Approximate values from a learned model for possibly hypothetical materials:

Formula, Symmetry, Theory, Remark, Result
"amorphous Se-S-Mg (31 at.% S and 16 at.% Mg, balance Se)", -, ML-r2SCAN with HSE06's shift, a learned potential made the glass; this method failed a lab check, estimated Tauc-plot optical bandgap 1.75 eV
CsRbZrI3Cl3, P-1, ML-r2SCAN+rVV10, -, G 5.4 GPa